Estimates for ideal, clean interfaces

## α-silicon nitride-structured Si3N4(0001) covered by TiAl(101)
ML-r2SCAN+rVV10 results
remark: this method failed its lab check
work of separation (WoS): 2.88 J m-2

## Fm-3m PrH2(111) on Pm-3m SrTl(111)
ML-r2SCAN+rVV10 results
work of interfacial separation: 1.04 J m-2

## C15 ZrW2(110)/rhombohedral LaCuO3(11-20)
ML-r2SCAN+rVV10 results
work of interfacial separation: 6 J m-2

## cubic GaAs(110)/tetragonal BaSrTi2O6(100) [perovskite (110)]
ML-r2SCAN+rVV10 results
work of interfacial separation: 1.2 J m-2